Surrogate-model predictions

[ML-predicted r²SCAN+rVV10] Cmcm YGe3(010) on Pbca ZnSb(100) (remark: this method failed a lab check: work of separation): work of separation = 1.45 J/m²
[ML-predicted r²SCAN+rVV10] P-421c Pd4Se(110) on Pnma PtSi(100): work of separation = 3.95 J/m²